| formula | space group | system | method | remark | result |
|---|---|---|---|---|---|
| In₀.₈₁₂₅Al₀.₁₂₅Ga₀.₀₆₂₅As/GaAs₁₋ₓSbₓ (x = 0.875) on a (001) InP substrate | - | - | ML-HSE06 + spin-orbit coupling | this method failed a lab check | VBO (In₀.₈₁₂₅Al₀.₁₂₅Ga₀.₀₆₂₅As relative to GaAs₀.₁₂₅Sb₀.₈₇₅) -0.72 eV |
| cubic CaLu₃TaN₂O₁₃ | Pa3̄, #205 | N/O site exchange, charge: 0 | ML-r2SCAN meta-GGA | - | ΔE for site exchange of a nearby atom pair 4.65 eV |
| YSb on Si(110) | - | - | ML-r2SCAN meta-GGA | - | γ_int 1.04 J m⁻² |
| tetragonal Cu₂S | P4₃2₁2, #96 | antimony-on-sulfur substitution, defect formation energy minimized over growth conditions | ML-r2SCAN with HSE06 band edges | further charges may be stable | formation energy ΔE_f with the Fermi level at the center of the bandgap 1.32 eV |
| cubic RuP₂ | Pa3̄, #205 | - | ML-r2SCAN meta-GGA | without LO-TO splitting | maximum zone-center phonon frequency (no LO-TO splitting) 481 cm-1 |
| Fd-3m CoAl2O4(110) on P6/mmm FeSn(10-10), fit 2 | - | - | ML-r2SCAN+rVV10 | this method failed a lab check | W_sep 1.31 J m⁻² |
| orthorhombic Mg₂ZrO₄ | Pbam, #55 | - | ML-r2SCAN meta-GGA | without LO-TO splitting | maximum zone-center phonon frequency (no LO-TO splitting) 704 cm-1 |
| bromine in palladium at 550 K | - | - | ML-r2SCAN meta-GGA | - | ΔG_seg (bulk → GB) -0.78 eV |